Rough figures, taken from calculations and perturbed at random.

The ΔEv (In0.5Ga0.5P relative to GaAs) that approximate HSE06 assigns to the interface of In0.5Ga0.5P on GaAs(001) is about 0.0 eV.
For a film of LaAlO3(10-14) [R-3c] on BiAlO3(11-20) [R3c], the ΔEc (film relative to the substrate) at the approximate r²SCAN+rVV10 with HSE06 band edges level of theory is 1.07 eV.
Note that the approximate HSE06 Em (3D) for diffusion of the N_{O}-v_{O} complex in garnet Y3Al5O12 (+1 charge state) is 1.3 eV.
Note on the (Zr_{Si}–B_{Si}) defect complex in low quartz (SiO2) (remark: the host may rearrange around B_Si–Zr_Si(+1)): binding energy of the complex for (B_{Si}-Zr_{Si})^• formed from B_{Si}^• + Zr_{Si}^× (energy cost of separating the pair) with approximate HSE06 is about 0.51 eV.
